Surrogate-model predictions

Compound, Functional, Work of separation (WoS) [J/m2]
orthorhombic HfTe₅(010) covered by monoclinic CoGe(001), estimated r²SCAN+rVV10, 1.24